Estimated by a model fitted to DFT

When Pm-3m ScPt(110) on Pm-3m AuZn(110) is calculated with surrogate r²SCAN+rVV10, the work of separation per unit area is 2.64 J m⁻².
When Ta₂N(10-10) [P-31m]/Sb(0001) [R-3m] is calculated with surrogate r²SCAN+rVV10, the work of separation per unit area is 1.82 J m⁻².
We ran surrogate r²SCAN+rVV10 on Ni₃C(11-23) [R-3c]/La₂BiO₂(103) [I4/mmm] and found that its work of separation per unit area is 1.97 J m⁻².
We ran surrogate r²SCAN+rVV10 on Fe₃Al(100) [Fm-3m]/CuS₂(100) [Pa-3] and found that its work of separation per unit area is 3.99 J m⁻².